These calculated values have been blurred a little, so none is exact.

Here the (0/-1) thermodynamic transition level below the conduction band edge for Mg on Ga's site next to N on O's site in beta-Ga2O3 (C2/m) is given by approximate HSE06 as about 1.90 eV.
With exchange and correlation described by approximate PBE0, the (-4/-5) thermodynamic transition level above the valence band edge for P on Si's site next to Ti on Si's site in β-Si3N4 (P63/m) (remark: some electrons of P_Si–Ti_Si(-4) may be the host's own; P_Si–Ti_Si(-4) may not be converged; some electrons of P_Si–Ti_Si(-5) may be the host's own; P_Si–Ti_Si(-5) may not be converged) is 5.48 eV.
The value we adopt for the approximate r²SCAN ΔE (interface interstitial minus main interface site) of interstitial H at the In0.5Ga0.5As/InP(001) interface (1.43×10¹⁴ cm⁻²) is 0.06 eV.
For interstitial S (S_i) diffusion in zinc-blende BAs (F-43m, charge state 0), the E_mig for 3D diffusion expected from approximate HSE06 is 0.84 eV.
For the Ge_Si–N_O center in α-quartz SiO2, the (+2/+1) thermodynamic transition level below the conduction band edge expected from approximate HSE06 is 7.8 eV.
The short answer is that the approximate r²SCAN+rVV10 with HSE06 band edges VBO (bottom layer relative to the top layer) for 1L-WSTe/1L-GeSe (remark: this method failed a lab check: barrier for holes) is 0.05 eV.
Note that the approximate r²SCAN+rVV10 unrelaxed W_sep for single-layer phosphorene in contact with IrO2(110) (remark: the sheet didn't stay whole) is 2.50 J/m2.
Approximate r²SCAN+rVV10 puts the ideal work of separation (W_sep) for cubic ZrB12(100)/cubic SrO(100) (remark: this method failed a lab check: work of separation) at about 1.88 J/m2.
Within the approximate dielectric-dependent hybrid + spin-orbit coupling approximation, the VBO (first layer relative to the second layer) for the KNb0.75Ta0.25O3/YLuO3 interface, (001) orientation, at the in-plane lattice constant of PrScO3 takes the value about -0.4 eV.
Method: approximate r²SCAN; property: energy required to form a vacancy; structure: migration of the Mg_Rh–V_Rh pair in fcc Rh (Fm-3m); value: 1.89 eV.
Our approximate HSE06 estimate of the energy difference ΔE (Si site in the bulk-like region of Si0.75Ge0.25 minus main interfacial site) for Si0.75Ge0.25 on (110) Si with Be substitution for either Ge or Si at the interface (1.19×10¹⁴ cm⁻²) (remark: the alloy is an ordered stand-in) is -0.05 eV.
Estimated E_mig for 3D diffusion for migration of the S_Si–V_Si pair in 3C-SiC (F-43m, charge state 0, unpaired electrons: 2) (approximate HSE06): 4.9 eV.
System: the Sb dopant occupying Si site 2 in layer 5 of an amorphous Ni0.50(Si,Ge)0.50 contact to Si0.5Ge0.5 (3 Ge and 1 Si nearest neighbors, sample 4); functional: approximate r²SCAN (VASP, relaxed); ΔSBH for electrons: -0.99 eV.
